Estimates, from a fitted model

Columns: ML-estimated modulus of compression [GPa]; ML-estimated volume per atom [Å³/atom]; ML-estimated heat of formation [eV/atom]
CeC4P12: 39.3, 19.03, -0.07
Gd2Al3W4C3: 175, 15.02, -0.36
ISi: 17.3, 32.6, -0.26
Ba0.01Eu0.99NiO3: 183, 10.81, -2.3
EuMoO4: 89, 13.87, -2.8
MoN4: 49.0, 12.04, 0.30
TmCo2O4: 180, 10.92, -2.3
BaH4O6S: 33.7, 11.44, -1.8
Ti6AlGeC4: 166, 12.45, -0.9
Zr3O4: 187, 12.27, -3.2
Eu2Ca3H10: 40.9, 13.13, -0.66
Ni4GeAs3: 138, 14.03, -0.34
Ag0.68Pt0.32: 157, 16.20, -0.03
Tb2Sn3S9: 58, 22.2, -1.2
Zr2Os: 157, 19.69, -0.43
ZnIn6Se10: 37.1, 27.5, -0.66